Predictions of a model fitted to DFT for real and hypothetical materials (not calculations):

1. Ni3O8P2 (R-3m): ML-r²SCAN+rVV10 electron effective mass in the ab plane 8.7 m_0
2. NaSrLuH6 (P-6): ML-r²SCAN electron effective mass in the ab plane 1.80 m_0
3. H4KRb3 (I4/mmm): ML-r²SCAN+rVV10 electron effective mass in the ab plane 0.54 m_0
4. SnNbO3 (R3): ML-r²SCAN electron effective mass in the ab plane 1.59 m_0
5. Na2FeGeS4 (I-4): ML-r²SCAN electron effective mass in the ab plane 5.9 m_0
6. Ag3Se3Y (P-31m): ML-r²SCAN electron effective mass in the ab plane 0.181 m_0
7. C2H3YO5 (I-42d): ML-r²SCAN+rVV10 electron effective mass in the ab plane 3.2 m_0
8. Ba5Ta4O15 (P-3m1): ML-r²SCAN electron effective mass in the ab plane 0.75 m_0